These calculated values have been blurred a little, so none is exact.

Within the approximate HSE06 hybrid DFT approximation, the E_bind (positive if bound) for (Mg_Si–K_i)× formed from Mg_Si′ + K_i• for a defect pair of an interstitial K atom and a Mg atom occupying a Si lattice site in α-quartz SiO2 (P3221) takes the value about 1.83 eV.
The short answer is that the approximate r2SCAN meta-GGA E_bind (positive if bound) for (Ga_Hf–N_O)•• formed from Ga_Hf′ + N_O••• for a defect pair of a N atom occupying an O lattice site and a Ga atom occupying a Hf lattice site in HfZrO4 (Pc, an ordered alloy) is about 1.63 eV.
For the E_bind (positive if bound) for (N_Te–P_Te)′′ formed from N_Te′ + P_Te′ for a defect pair of a P atom occupying a Te lattice site and a N atom occupying a Te lattice site in cubic ZnTe, the approximate r2SCAN meta-GGA value is -0.1 eV.
For reference, the approximate HSE06 hybrid DFT E_bind (positive if bound) for (Al_Ge–F_i)′′ formed from Al_Ge′ + F_i′ for a defect pair of an interstitial F atom and Al at a substitutional site in Ge-I is 0.11 eV.
Applied to a defect pair of a Si atom occupying an Al lattice site and a Ga atom occupying an Al lattice site in wurtzite AlN, approximate HSE06 hybrid DFT gives the E_bind (positive if bound) for (Ga_Al–Si_Al)• formed from Ga_Al× + Si_Al• as about -0.34 eV.
Applied to a defect pair of an Y atom occupying a Ge lattice site and a F atom occupying an O lattice site in alpha-quartz GeO2 (P3121) (remark: Y_Ge can rearrange into a lower defect), approximate HSE06 hybrid DFT gives the E_bind (positive if bound) for (F_O–Y_Ge)× formed from F_O• + Y_Ge′ as 2.0 eV.
When S on O's site next to a vacancy of Zn in wurtzite ZnO (P63mc) (remark: S_O–v_Zn can rearrange into a lower defect) is treated with approximate HSE06 hybrid DFT, the E_bind (positive if bound) for (S_O–v_Zn)′′ formed from S_O× + v_Zn′′ is 0.67 eV.
Entry for a defect pair of a Ga atom occupying a Zn lattice site and a Cu atom occupying a Zn lattice site in B4 ZnO: approximate r2SCAN meta-GGA E_bind (positive if bound) for (Cu_Zn–Ga_Zn)• formed from Cu_Zn× + Ga_Zn• = -0.2 eV.
In the approximate HSE06 hybrid DFT description of a defect pair of a missing In atom and a Si atom occupying a Ga lattice site in CuAu-I ordered InGaAs2 (an ordered alloy) (remark: Si_Ga–v_In(-2) can rearrange into a lower defect; Si_Ga–v_In can rearrange into a lower defect; v_In can rearrange into a lower defect), the E_bind (positive if bound) for n-type limit, E_F = E_c is about 0.6 eV.
Method: approximate HSE06 hybrid DFT; property: E_bind (positive if bound) for n-type limit, E_F = E_c; structure: a defect pair of an interstitial H atom and C at a substitutional site in Ge-I; value: 1.23 eV.
The entry for a defect pair of a N atom occupying an O lattice site and a F atom occupying an O lattice site in alpha-Al2O3 (R-3c) records the approximate HSE06 hybrid DFT E_bind (positive if bound) for n-type limit, E_F = E_c as about 0.7 eV.
